# Neural-network predictions

Q: What does ML-DFT-r2SCAN give for tetragonal La8Ta9Ni16Sb3Pd4 (space group P-4m2, No. 115)?
A: The plasma frequency is 2.2 eV.